Task: estimate the ML-r²SCAN+rVV10 result for Zn9Ga4Te11 (No. 80).
Answer: ΔH_f (incl. SOC) -0.37 eV per atom

Task: estimate the ML-DFT (r2SCAN) result for BiRuO (No. 14).
Answer: ΔH_f (incl. SOC) -0.52 eV per atom